Surrogate-model predictions

When cubic PaIr<sub>3</sub>(100)/monoclinic As<sub>2</sub>Te<sub>3</sub>(100) is calculated with ML-predicted r2SCAN+rVV10 (remark: this method failed a lab check: work of separation), the work of separation per unit area is 3.16 J/m2.
When tetragonal In(101)/rhombohedral RbErO<sub>2</sub>(10-14) is calculated with ML-predicted r2SCAN+rVV10 (remark: this method failed a lab check: work of separation), the work of separation per unit area is 0.67 J/m2.